Source of all values: a machine-learned model estimating the named method's output, not calculations or measurements. Some random noise has been added.

For reference, the ML-r2SCAN interface segregation energy (referenced to the dopant inside the semiconductor, negative if the best interface site attracts it) for the Zr2Si/Si(111) heterointerface hosting interstitial Ti (remark: an idealized interface) is -1.9 eV.
The ML-HSE06 value of the binding energy (cost of moving the two defects far apart, all species neutral) for Co at a site normally held by Ga paired with Y at a site normally held by Ga at nearest-neighbour distance in zinc-blende GaP is 0.3 eV.
Method: ML-HSE06; property: pair binding strength (energy by which the neutral pair lies below its separate neutral constituents); structure: the nearest-neighbour pair of interstitial vanadium and an interstitial O atom in bulk 2H-WSe2; value: 2.0 eV.
The table lists the ML-HSE06 defect-pair binding energy (all species neutral, positive for attraction) for an interstitial Pt atom and a single Ta interstitial in adjacent positions in the zinc-blende CdTe lattice as about 1.66 eV.
Going by ML-r2SCAN, the relaxed work of adhesion for the Ir(111)/SrF2(110) (fluorite structure) interface with 9.6e14 atoms/cm² of Cl (remark: not checked against measurements) should be about 0.4 J/m².
Checked the ML-r2SCAN relaxed work of separation (cost per unit area of detaching the film, with the impurity on the more favourable face) for In(101) deposited over 2.8 atoms/nm² of Al on rock salt-type TaN(110) (remark: not checked against measurements) and got about 1.71 J/m².
